All values below are estimates from a machine-learned model of what the named method would give, not calculations or measurements. Some random noise has been added.

In the case of the nearest-neighbour pair of an interstitial Ru atom and Pt occupying one Si site in SiGe, ordered as zinc blende (the real alloy is random), the pair dissociation energy (energy needed to split the neutral pair into isolated neutral defects) from ML-estimated HSE06 is about 1.7 eV.
The ML-estimated HSE06 interstitial detachment energy (cost of moving the added interstitial far from the cluster, all species neutral) for a dopant-vacancy complex of composition P2V in germanium after capturing the Ta interstitial is about 3.6 eV.
Result for a vacancy with one Zn and one P on neighbouring lattice sites in silicon, ML-estimated HSE06 level, vacancy-dopant cluster binding energy (amount by which the neutral cluster lies below all its isolated neutral parts): 3.5 eV.
Based on ML-estimated HSE06, the interstitial-to-cluster binding energy for the dopant-decorated vacancy Al4V in Si (Fd-3m) with the Cl interstitial attached (remark: all defects neutral) is estimated at 5.4 eV.
